Estimated by a model fitted to DFT

{"formula": "La (111)/Li₂O (110) (antifluorite structure) interface", "xc": "ML-r2SCAN+rVV10", "remark": "this method failed a lab check: a work of adhesion's change between two substrates", "ideal work of separation [J/m^2]": 1.1}
{"formula": "Im-3m Ta(100) on Pm-3m TiTc(100)", "xc": "ML-r2SCAN+rVV10", "ideal work of separation [J/m^2]": 5.2}
{"formula": "TiAl₃ (101)/ScPt (110) junction", "xc": "ML-r2SCAN+rVV10", "ideal work of separation [J/m^2]": 3}
{"formula": "Re(0001) on RuO2(110) (rutile structure)", "xc": "ML-r2SCAN+rVV10", "remark": "this method has passed no lab check, and failed one on pairs that react", "ideal work of separation [J/m^2]": 3.2}
{"formula": "HoTl (100)/LiGa (111) junction", "xc": "ML-r2SCAN+rVV10", "ideal work of separation [J/m^2]": 1.8}
{"formula": "Sr₂Ge (010)/CdAs₂ (100) junction", "xc": "ML-r2SCAN+rVV10", "ideal work of separation [J/m^2]": 1.5}
{"formula": "LiPb (10-11)/Bi₂O₃ (010) junction", "xc": "ML-r2SCAN+rVV10", "remark": "this method failed a lab check: work of separation", "ideal work of separation [J/m^2]": 0.9}
{"formula": "hexagonal MoTe₂ (0001)/NiCl₂ (0001) junction", "xc": "ML-r2SCAN+rVV10", "ideal work of separation [J/m^2]": 0.3}
{"formula": "P21/c MoO2(010) on P-31m Ta2N(11-2-1)", "xc": "ML-r2SCAN+rVV10", "ideal work of separation [J/m^2]": 3.1}
{"formula": "W (110)/BaSO₄ (100) (baryte structure) interface", "xc": "ML-r2SCAN+rVV10", "remark": "this method failed a lab check: a work of adhesion's change between two substrates", "ideal work of separation [J/m^2]": 0.7}
{"formula": "ScSi (111)/Ac (110) junction", "xc": "ML-r2SCAN+rVV10", "ideal work of separation [J/m^2]": 1.5}
{"formula": "TaB (010)/Sr₂NBr (0001) junction", "xc": "ML-r2SCAN+rVV10", "remark": "this method failed a lab check: work of separation", "ideal work of separation [J/m^2]": 0.9}